However they are worded, all statements below give machine-learned estimates of the named method's results, not calculations or measurements. Some random noise has been added.

For the Au_i defect held at a cluster of two Ga substituted next to a vacancy in Si-I, we find the ML-HSE06 hybrid DFT capture energy (drop in energy on adding one neutral interstitial to the neutral cluster) to be about 4.90 eV.
For an overlayer of Re(0001) on Ta-terminated CuAl2-type Ta<sub>2</sub>B(001) with F impurities at 1.1e15 cm⁻² at the buried interface (remark: not checked against measurements), ML-r2SCAN meta-GGA gives the impurity-modified work of separation as 0.4 J/m2.
The binding energy (separated minus paired, all defects neutral) for the 1NN complex of an empty Te lattice site with substitutional As on the Mo site in monolayer MoTe<sub>2</sub>, according to ML-HSE06 hybrid DFT, is 1.9 eV.
Result for a single In atom replacing Si at the junction of HfN (rock salt) and Si(110) (remark: an idealized interface), ML-r2SCAN meta-GGA level, segregation energy per dopant atom: -1.20 eV.
